Approximate values from a learned model:

ML-r2SCAN with HSE06 band edges predicts that a ScPd2Ga contact on ZnO(0001) (remark: this method failed a lab check) has a p-SBH of 3.18 eV. ML-r²SCAN predicts that ordered Zr2.5Ti2.5Zn5Cu4Rh6 (P4/mmm) has an ω_p,min of 1.85 eV. ML-r²SCAN gives Ca12Y4Fe5Co12Sb5 (R3m) a ρ_0 × λ of 57.9 ×10⁻¹⁶ Ω m². ML-r2SCAN+rVV10 shifted to the HSE06 gap predicts that Rb2TcPS3 (Cc) has a c-axis refractive index at 589 nm of 2.61.